InNb3O9 (C2/c) / ML-r2SCAN / electronic contribution to the dielectric constant: 3.3
K3CoCl5 (I4/mcm, no. 140) / ML-r2SCAN+U+rVV10 and HSE06 / electronic contribution to the dielectric constant: 2.6
Ca2La2MgTi3O12 (P-1, no. 2) / ML-r2SCAN / high-frequency dielectric constant ε_∞ (r2SCAN): 5.2
Li2BaCaP2 (P-3m1) / ML-r2SCAN / electronic contribution to the dielectric constant: 7.6
Na2Ca2(CO3)3 (Amm2, no. 38) / ML-r2SCAN / high-frequency dielectric constant ε_∞ (r2SCAN): 2.5
Fr2LiVTe4 (P1, no. 1) / ML-r2SCAN / high-frequency dielectric constant ε_∞ (r2SCAN): 5.6
W8Se9S16 (P-3) / ML-HSE06, on the structure from r2SCAN+rVV10 / high-frequency dielectric constant (HSE06): 8
SrCe4ThTi2O15 (R32, no. 155) / ML-r2SCAN / high-frequency dielectric constant ε_∞ (r2SCAN): 5.9
Cs6MoP4 (P63mc) / ML-HSEsol / electronic contribution to the dielectric constant: 5.6
Cs7TaP4 (Pmn21) / ML-HSE06 / electronic contribution to the dielectric constant: 5.1
Zn2ScNbO6 (R3, no. 146) / ML-HSE06 / electronic contribution to the dielectric constant: 4.5
Al2GaI3Cl10 (R-3c, no. 167) / ML-r2SCAN / high-frequency dielectric constant ε_∞ (r2SCAN): 3.2
Sm4SnPo3O14 (P-3, no. 147) / ML-r2SCAN+U / electronic contribution to the dielectric constant: 5.1
KLi2BN2 (I4/mmm, no. 139) / ML-r2SCAN / high-frequency dielectric constant ε_∞ (r2SCAN): 3.2
C8H5MnO3 (P21/c) / ML-r2SCAN / electronic contribution to the dielectric constant: 3.1
Tl3IBr2 (P-3m1, no. 164) / ML-r2SCAN and r2SCAN+rVV10 / electronic contribution to the dielectric constant: 5.1